Estimates from a network trained on simulations for known or invented materials (not simulated directly).

With ML-r2SCAN meta-GGA, we obtain for Ge4 Pt3 Rh1 (P2/m) a density of states at the Fermi level with spin-orbit coupling of 0.285 per eV per atom. With ML-r²SCAN+rVV10 with HSE06 band edges, we obtain for Pr at the Sn position (PrSn) in F1 O3 P1 Sn1 (P2₁/c) (in the growth limit that most favours this defect) (remark: further charges may be stable) a formation energy (charge -1, Fermi level at VBM) of 6.59 eV.